Estimated by a model fitted to DFT

[estimated r2SCAN+rVV10] NiAl(110) on LaInO3(100) (orthorhombic perovskite structure) (remark: this method failed a lab check: a work of adhesion's change between two substrates): interfacial work of separation = 1.67 J m-2
[estimated r2SCAN+rVV10] YNi₂(110) [Fd3̄m]/FeCo(110) [Pm3̄m] interface: interfacial work of separation = 3.88 J m-2
[estimated r2SCAN+rVV10] Bi₄Se₃(0001) [R3̄m]/ThNi₂(0001) [P6/mmm] interface: interfacial work of separation = 2.5 J m-2
[estimated r2SCAN+rVV10] CoGa₃(001) [P4₂/mnm]/YSe(100) [Fm3̄m] interface: interfacial work of separation = 1.75 J m-2
[estimated r2SCAN+rVV10] I4/mcm Cr5B3(101) on P4/mmm FeNi(001): interfacial work of separation = 5.4 J m-2
[estimated r2SCAN+rVV10] Ama2 Sr2SnS4(100) on P4/nmm BaZrN2(001): interfacial work of separation = 0.74 J m-2
[estimated r2SCAN+rVV10] Cu₃Al(001) [Pmmn]/RuAl₂(101) [Fddd] interface (remark: this method failed a lab check: work of separation): interfacial work of separation = 3.44 J m-2
[estimated r2SCAN+rVV10] Fm-3m TiN(100) on R-3 In6WO12(0001) (remark: this method failed a lab check: work of separation): interfacial work of separation = 1.68 J m-2
[estimated r2SCAN+rVV10] I4/mcm Zr2Ni(101) on Cmcm FeAl6(100): interfacial work of separation = 3.75 J m-2
[estimated r2SCAN+rVV10] CaNb₂O₆(100) [Pbcn]/TlBr(110) [Pm3̄m] interface: interfacial work of separation = 0.93 J m-2
[estimated r2SCAN+rVV10] Cr₃C₂(001) [Pnma]/LiBr(100) [Fm3̄m] interface (remark: this method failed a lab check: work of separation): interfacial work of separation = 0.61 J m-2
[estimated r2SCAN+rVV10] Ni₃C(112̄3) [R3̄c]/W(100) [Pm3̄n] interface: interfacial work of separation = 5.51 J m-2